tetragonal LaZnBi2 (space group I4/mmm, No. 139) / ML-r2SCAN+rVV10, from the Fermi surface / mean free-carrier plasma frequency ωpl: 4.4 eV
Y2Rh3Pt3B4 (space group P6/mmm) / ML-r2SCAN meta-GGA / plasma frequency ωp: 4.1 eV
monoclinic Sc6InP2Se3 (space group C2/m, No. 12) / ML-r2SCAN+rVV10 / plasma frequency ωp: 2.9 eV
rhombohedral Nb3Fe8Ni (space group R3m, No. 160) / ML-r2SCAN meta-GGA / plasma frequency ωp: 2.5 eV